Estimates, from a fitted model

# ML-estimated melting point [K]
Cl6Cs3Eu is 968
Rh5Ga3 is 1642
Ni<sub>3</sub>Pd<sub>2</sub> is 1596
ordered F<sub>6</sub>InLi<sub>1.5</sub>Rb<sub>1.5</sub> (Ia-3d) is 1111
CF<sub>3</sub> is 165
Rb<sub>3</sub>SrMg<sub>3</sub>I<sub>11</sub> is 728
Eu<sub>2</sub>In<sub>5</sub>Pt<sub>3</sub> is 1384
NdTl<sub>2</sub>Cl<sub>5</sub> is 805